| compound | symmetry | case | functional | remark | result |
|---|---|---|---|---|---|
| CdCuBiSiSe₄ | #82 | palladium-on-selenium substitution (Pd_Se) | ML-HSE06 | further charges may be stable | (+1/0) CTL above the VBM 0.3 eV |
| amorphous Si0.8Y0.2O1.9 on SiGe | - | - | ML-r2SCAN with hybrid band edges | a learned potential made the glass; this method failed a lab check | electron tunneling barrier 3.2 eV |
| KCeS₂O₈ | #2 | cerium vacancy hopping, ion charge: 3, path: the easiest | ML-HSE06 on a learned potential's paths | - | activation energy for migration 2.7 eV |
| Al₂Pd₅Ta(001) slab | #139 | - | ML-RPBE | - | DFT-RPBE COOH adsorption energy -0.9 eV |